# Machine-learning estimates (not simulated directly)

We ran ML-r²SCAN+rVV10 on a-Si<sub>0.92</sub>Ba<sub>0.08</sub>O<sub>1.92</sub> (remark: a learned potential made the glass) and found that its Young's modulus is 62 GPa.
We ran ML-r²SCAN+rVV10 on amorphous Zn68Sn20Hf12 oxide (remark: a learned potential made the glass) and found that its Young's modulus is 110 GPa.
We ran ML-r²SCAN+rVV10 on a-GeLaBO<sub>x</sub>N<sub>y</sub> (Ge:La:B = 62:20:18, O:N = 88:12) (remark: a learned potential made the glass) and found that its Young's modulus is 70 GPa.
When a-In<sub>0.68</sub>Mg<sub>0.2</sub>Zn<sub>0.12</sub>O<sub>1.34</sub> is calculated with ML-r²SCAN+rVV10 (remark: a learned potential made the glass), the Young's modulus is 111 GPa.
When amorphous Ga62Al26In12 oxide is calculated with ML-r²SCAN+rVV10 (remark: a learned potential made the glass), the Young's modulus is 124 GPa.
We ran ML-r²SCAN+rVV10 on a-Nb<sub>0.83</sub>Hf<sub>0.17</sub>O<sub>2.415</sub> (remark: a learned potential made the glass) and found that its Young's modulus is 74 GPa.
When amorphous W<sub>0.61</sub>Nb<sub>0.25</sub>Zr<sub>0.14</sub> alloy is calculated with ML-r²SCAN (remark: a learned potential made the glass; the modulus is about 15% above a fully relaxed glass's), the Young's modulus is 150 GPa.
We ran ML-r²SCAN+rVV10 on a-SiSnZrO<sub>x</sub>N<sub>y</sub> (Si:Sn:Zr = 60:20:20, O:N = 36:64) (remark: a learned potential made the glass) and found that its Young's modulus is 147 GPa.
We ran ML-r²SCAN+rVV10 on amorphous Zn49Ge43Si8 oxide (remark: a learned potential made the glass) and found that its Young's modulus is 76 GPa.
When amorphous W<sub>0.55</sub>Ni<sub>0.23</sub>Mg<sub>0.04</sub>P<sub>0.18</sub> alloy is calculated with ML-r²SCAN (remark: a learned potential made the glass; the modulus is about 15% above a fully relaxed glass's), the Young's modulus is 194 GPa.
We ran ML-r²SCAN on amorphous Ni<sub>0.48</sub>Ta<sub>0.47</sub>Si<sub>0.05</sub> alloy (remark: a learned potential made the glass; the modulus is about 15% above a fully relaxed glass's) and found that its Young's modulus is 151 GPa.
When a-Zr<sub>0.66</sub>Y<sub>0.17</sub>N<sub>0.17</sub> (3.011 g/cm3) is calculated with ML-r²SCAN+rVV10 (remark: a learned potential made the glass), the Young's modulus is 122 GPa.
When a-Ti<sub>0.06</sub>Ge<sub>0.46</sub>Sb<sub>0.14</sub>S<sub>0.34</sub> is calculated with ML-r²SCAN+rVV10 (remark: a learned potential made the glass), the Young's modulus is 46.6 GPa.
We ran ML-r²SCAN+rVV10 on a-W<sub>0.03</sub>B<sub>0.97</sub> (2.985 g/cm3) (remark: a learned potential made the glass) and found that its Young's modulus is 553 GPa.
We ran ML-r²SCAN+rVV10 on a-Si<sub>0.24</sub>As<sub>0.41</sub>Te<sub>0.35</sub> (remark: a learned potential made the glass) and found that its Young's modulus is 23.7 GPa.
We ran ML-r²SCAN+rVV10 on amorphous As16Ag20Se64 (remark: a learned potential made the glass) and found that its Young's modulus is 24.3 GPa.
We ran ML-r²SCAN+rVV10 on amorphous In59Sn27Mg7Ni7 oxide (remark: a learned potential made the glass) and found that its Young's modulus is 114 GPa.
We ran ML-r²SCAN+rVV10 on a-Ge<sub>0.28</sub>Si<sub>0.49</sub>Se<sub>0.23</sub> (remark: a learned potential made the glass) and found that its Young's modulus is 72 GPa.
When amorphous Hf43La40Al17 oxide is calculated with ML-r²SCAN+rVV10 (remark: a learned potential made the glass), the Young's modulus is 109 GPa.
When a-La<sub>0.45</sub>Te<sub>0.35</sub>Ti<sub>0.15</sub>Ga<sub>0.05</sub>O<sub>1.75</sub> is calculated with ML-r²SCAN+rVV10 (remark: a learned potential made the glass), the Young's modulus is 61 GPa.
We ran ML-r²SCAN on amorphous Zr<sub>0.69</sub>Ti<sub>0.11</sub>Ta<sub>0.1</sub>Si<sub>0.1</sub> alloy (remark: a learned potential made the glass; the modulus is about 15% above a fully relaxed glass's) and found that its Young's modulus is 85 GPa.
When amorphous Ta46Si19Ge18Ba17 oxide is calculated with ML-r²SCAN+rVV10 (remark: a learned potential made the glass), the Young's modulus is 69 GPa.
When amorphous Fe<sub>0.83</sub>Ta<sub>0.03</sub>B<sub>0.14</sub> alloy is calculated with ML-r²SCAN (remark: a learned potential made the glass; the modulus is about 15% above a fully relaxed glass's), the Young's modulus is 162 GPa.
We ran ML-r²SCAN+rVV10 on a-Sb<sub>0.52</sub>Te<sub>0.28</sub>Se<sub>0.2</sub> (remark: a learned potential made the glass) and found that its Young's modulus is 22.9 GPa.